1. Cs4U3O8(AsO4)2 (P21/m): ML-r²SCAN+rVV10 shear modulus 18.5 GPa
2. monoclinic Mo1 O6 Y1 Zn2(111) surface (C2/m, No. 12): ML-r²SCAN ionization energy 4.63 eV
3. glassy Si-Sr-Ta-O (cation ratio Si:Sr:Ta = 77:12:11): ML-r²SCAN with HSE06's shift (remark: a learned potential made the glass; this method failed a lab check) estimated Tauc gap 5.59 eV
4. trigonal Ba3 C12 O2(01-13) surface (P-3m1, No. 164): ML-r²SCAN work function 2.47 eV
5. Tb3SbO7 (Cmcm): ML-HSE (remark: 4f levels left out) estimated band gap 4.73 eV
6. α-FeSi$_2$ deposited on 3C-SiC(001): ML-r²SCAN with HSE06 band edges (remark: this method failed a lab check) electron barrier 0.41 eV
7. rhombohedral Li2 O3 Ta1(01-12) surface (R-3c, No. 167): ML-r²SCAN surface energy 0.88 J/m2
8. monoclinic O8 Sr1 Te1 V2 (P2$_1$/c, No. 14): ML-HSE estimated band gap 3.70 eV
9. orthorhombic Ba9 O20 Sr3 Zr4 (P2$_1$2$_1$2, No. 18): ML-HSE estimated band gap 4.48 eV
10. trigonal Cd2 Sb2 Sr1 (P-3m1, No. 164): ML-HSE electronic permittivity 12.2
11. CaMg2P2 (P-3m1): ML-r²SCAN (remark: without LO-TO splitting) highest zone-center phonon frequency 331 cm-1
12. glassy Te-S-Sb (18 at.% S and 12 at.% Sb, balance Te): ML-HSE (remark: a learned potential made the glass) estimated gap without tail states 1.20 eV